Within ML-r2SCAN shifted to the HSE06 gap, CaTiO3 (space group R-3c) is found to have a photovoltaic efficiency limit of a 0.5 μm film from direct optical transitions of 0 %.

Rb2TeS2 (space group Cmc2_1) was studied in ML-r2SCAN+rVV10 shifted to the HSE06 gap, where its photovoltaic efficiency limit of a 0.5 μm film from direct optical transitions equals 21 %.

Sc4Te3Se3 (space group Cm) was studied in ML-r2SCAN+rVV10 shifted to the HSE06 gap, where its photovoltaic efficiency limit of a 0.5 μm film from direct optical transitions equals 14 %.

Cs2Te3 (space group Pnma) was studied in ML-r2SCAN+rVV10 shifted to the HSE06 gap, where its photovoltaic efficiency limit of a 0.5 μm film from direct optical transitions equals 26 %.

Within ML-r2SCAN+rVV10 shifted to the HSE06 gap, Na2BaPaS4 (space group P2/m) is found to have a photovoltaic efficiency limit of a 0.5 μm film from direct optical transitions of 13 %.

Within ML-r2SCAN+rVV10 shifted to the HSE06 gap, AgIn(CO3)2 (space group R-3) is found to have a photovoltaic efficiency limit of a 0.5 μm film from direct optical transitions of 0 %.

NaUGeO5 (space group C2/c) was studied in ML-r2SCAN+U shifted to the HSE06 gap, where its photovoltaic efficiency limit of a 0.5 μm film from direct optical transitions equals 0 %.

Within ML-r2SCAN shifted to the HSE06 gap, HgCdZn2S4 (space group I-42m) is found to have a photovoltaic efficiency limit of a 0.5 μm film from direct optical transitions of 20 %.

Within ML-r2SCAN+U+rVV10 shifted to the HSE06 gap, Fe2NF3 (space group P2_1/c) is found to have a photovoltaic efficiency limit of a 0.5 μm film from direct optical transitions of 4 %.

LaTiVO6 (space group Pna21) was studied in ML-r2SCAN shifted to the HSE06 gap, where its photovoltaic efficiency limit of a 0.5 μm film from direct optical transitions equals 0 %.

Ca3Zn2Fe(TeO3)6 (space group P-1) was studied in ML-r2SCAN+U shifted to the HSE06 gap, where its photovoltaic efficiency limit of a 0.5 μm film from direct optical transitions equals 1 %.

Within ML-r2SCAN+rVV10 shifted to the HSE06 gap, PaNbCrRuBr10 (space group C2/c) is found to have a photovoltaic efficiency limit of a 0.5 μm film from direct optical transitions of 25 %.

Within ML-r2SCAN+U shifted to the HSE06 gap, NaInFe(PO4)F (space group Pnma) is found to have a photovoltaic efficiency limit of a 0.5 μm film from direct optical transitions of 1 %.

Ca2Ni2H6WO10 (space group P21/c) was studied in ML-r2SCAN+U shifted to the HSE06 gap, where its photovoltaic efficiency limit of a 0.5 μm film from direct optical transitions equals 0 %.

RbGaUBr6 (space group P-31c) was studied in ML-r2SCAN+U+rVV10 shifted to the HSE06 gap, where its photovoltaic efficiency limit of a 0.5 μm film from direct optical transitions equals 5 %.

Sr3As2F (space group C2/c) was studied in ML-r2SCAN+rVV10 shifted to the HSE06 gap, where its photovoltaic efficiency limit of a 0.5 μm film from direct optical transitions equals 22 %.

CuGa2Se3I (space group Cm) was studied in ML-r2SCAN+rVV10 shifted to the HSE06 gap, where its photovoltaic efficiency limit of a 0.5 μm film from direct optical transitions equals 25 %.

CaMgIn2O4F2 (space group P-4m2) was studied in ML-r2SCAN shifted to the HSE06 gap+SOC, where its photovoltaic efficiency limit of a 0.5 μm film from direct optical transitions equals 1 %.

TiGa4Si3O13 (space group C2221) was studied in ML-r2SCAN+U+rVV10 shifted to the HSE06 gap, where its photovoltaic efficiency limit of a 0.5 μm film from direct optical transitions equals 6 %.

Within ML-r2SCAN shifted to the HSE06 gap, K2Rb2Pu6ThGeO24 (space group P-1) is found to have a photovoltaic efficiency limit of a 0.5 μm film from direct optical transitions of 15 %.

Within ML-r2SCAN+rVV10 shifted to the HSE06 gap, Si7H4N3OTl (space group P-1) is found to have a photovoltaic efficiency limit of a 0.5 μm film from direct optical transitions of 7 %.

Within ML-r2SCAN shifted to the HSE06 gap, Rb2LiSbF6 (space group Fm-3m) is found to have a photovoltaic efficiency limit of a 0.5 μm film from direct optical transitions of 0 %.

Within ML-r2SCAN+rVV10 shifted to the HSE06 gap, KSb6Se4Cl21 (space group P-1) is found to have a photovoltaic efficiency limit of a 0.5 μm film from direct optical transitions of 8 %.

Within ML-r2SCAN+U shifted to the HSE06 gap, Mn2Nb3TaO12 (space group Pc) is found to have a photovoltaic efficiency limit of a 0.5 μm film from direct optical transitions of 2 %.

NaLi5F6 (space group C2/m) was studied in ML-r2SCAN shifted to the HSE06 gap, where its photovoltaic efficiency limit of a 0.5 μm film from direct optical transitions equals 0 %.

Within ML-r2SCAN shifted to the HSE06 gap, Li4WO5 (space group C2/c) is found to have a photovoltaic efficiency limit of a 0.5 μm film from direct optical transitions of 0 %.

AgCa2Fe2F11 (space group I4/mmm) was studied in ML-r2SCAN shifted to the HSE06 gap, where its photovoltaic efficiency limit of a 0.5 μm film from direct optical transitions equals 1 %.

C5H6F2HgBr2N2 (space group Pm) was studied in ML-r2SCAN+rVV10 shifted to the HSE06 gap, where its photovoltaic efficiency limit of a 0.5 μm film from direct optical transitions equals 0 %.

YVO4 (space group Pnc2) was studied in ML-r2SCAN shifted to the HSE06 gap, where its photovoltaic efficiency limit of a 0.5 μm film from direct optical transitions equals 0 %.

Within ML-r2SCAN+rVV10 shifted to the HSE06 gap, Ca11SiSb9 (space group Iba2) is found to have a photovoltaic efficiency limit of a 0.5 μm film from direct optical transitions of 21 %.

Na2Ba6Cr2Ru2O17 (space group P6_3/mmc) was studied in ML-r2SCAN shifted to the HSE06 gap, where its photovoltaic efficiency limit of a 0.5 μm film from direct optical transitions equals 14 %.

Within ML-r2SCAN shifted to the HSE06 gap, Al2In3As5 (space group Imm2) is found to have a photovoltaic efficiency limit of a 0.5 μm film from direct optical transitions of 30 %.